Estimated by a model fitted to DFT

polar orthorhombic HfO2, Ca on Hf's site next to interstitial N
functional: ML-predicted HSE06
defect-pair binding energy for Ca_Hf(-2) + N_i(+2) → Ca_Hf–N_i(0): 1.27 eV

4H-carborundum, Cu interstitial neighboring Si-site vanadium
functional: ML-estimated HSE06
binding energy ((vanadium_Si–Cu_i)⁰ formed from vanadium_Si⁻ + Cu_i⁺, isolated defects minus complex): 1.29 eV

InGaZnO4 (space group P2/m), first-neighbour pair formed by one Ti atom in place of a host Ga atom and the Ba_In substitutional defect, an ordered alloy
functional: ML-estimated HSE06
pair binding energy at total charge +2: -0.04 eV

2H-WSe2, nearest-neighbour pair of F at a site normally held by Se and a vacancy left by a missing W atom
functional: ML-predicted HSE06
remark: shallow levels aren't counted
depth of the 0/-1 level below the CBM: 0.99 eV

rutile TiO2, Nb_Ti-Fe_i complex
functional: ML-estimated HSE06
remark: shallow levels aren't counted
+5/+4 charge-state transition energy above the VBM: 0.18 eV

hexagonal BN, Ba on B's site next to N on B's site
functional: ML-estimated HSE06
binding energy of the pair in charge state -1: 1.58 eV

rutile GeO2 (space group P42/mnm), Zn_Ge-V_O complex
functional: ML-HSE06
fixed-charge binding energy (q = -2): 0.83 eV

hexagonal La2O3, nearest-neighbor pair of interstitial O and Lu substituting for La
functional: ML-estimated HSE06
fixed-charge binding energy (q = -2): 0.43 eV

wurtzite gallium nitride (space group P63mc), vanadium at an interstitial site adjacent to Si substituting for N
functional: surrogate HSE06 hybrid DFT
remark: shallow levels aren't counted
transition level above valence band (+1/0): 2.64 eV

diamond-cubic Ge (space group Fd-3m), O_Ge-S_Ge pair
functional: ML-predicted HSE06
defect-pair binding energy for O_Ge(+1) + S_Ge(+1) → O_Ge–S_Ge(+2): 2.27 eV

θ-Al2O3, C atom occupying an O site paired with an Y atom occupying an Al site
functional: surrogate HSE06
neutral-state association energy: -0.05 eV

fcc Ag, vacancy-assisted O on Ag sites (with V_Ag)
functional: surrogate r2SCAN
kinetic barrier to long-range diffusion: 0.45 eV

Si-I, nearest-neighbour pair of Ge on the Si sublattice and one Mn atom in an interstitial position
functional: estimated HSE06
pair binding energy (Ge_Si(0) + Mn_i(0) → Ge_Si–Mn_i(0)): 0.02 eV

monoclinic ZrO2 (space group P21/c), complex of substitutional Be on the Zr site and Si at a site normally held by Zr at nearest-neighbour separation
functional: ML-HSE06
neutral binding energy: 1.12 eV

CaF2, Sb interstitial carrying total charge +5, fluorite-type
functional: ML-predicted HSE06
migration barrier: 3.01 eV

CdTe (space group F-43m), nitrogen migration by the interstitial mechanism, zinc-blende, charge 0
functional: ML-estimated r2SCAN
migration barrier: 0.82 eV

β-Ga2O3 (space group C2/m), complex of an extra, interstitial copper atom and a lithium atom at an interstitial site
functional: ML-predicted HSE06
remark: shallow levels aren't counted
+3/+2 level relative to the VBM: 1.48 eV

zinc-blende GaAs (space group F-43m), nearest-neighbour pair of the O_As substitutional defect and Hf occupying one Ga site
functional: ML-HSE06
binding energy for all-neutral constituents: 1.63 eV

NiSi, Bi(Ni) diffusing via V(Ni), orthorhombic
functional: ML-r2SCAN
migration barrier: 2.58 eV

Y3Al5O12 (space group Ia-3d), interstitial C with charge 0, garnet
functional: ML-r2SCAN
migration enthalpy: 1.41 eV

rutile SnO2 (space group P42/mnm), zinc replacing a tin atom beside carbon replacing an oxygen atom
functional: ML-HSE06
binding energy (positive if they attract) (C_O(+6) + Zn_Sn(-1) → C_O–Zn_Sn(+5)): 4.7 eV

C (space group Fd-3m), Co interstitial directly beside N substituting for C
functional: ML-predicted HSE06
charge-conserving binding energy for N_C(0) + Co_i(0) → N_C–Co_i(0): 2.88 eV

wurtzite ZnO (space group P63mc), Ag substituting for Zn as a nearest neighbour of one Mo atom in place of a host Zn atom
functional: ML-estimated HSE06
pair binding energy at total charge +1: 1.05 eV

InP (space group F-43m), vacancy-mediated barium diffusion, zinc-blende, on In's site, paired with a vacancy of In, charge -4
functional: estimated r2SCAN
migration barrier: 2.06 eV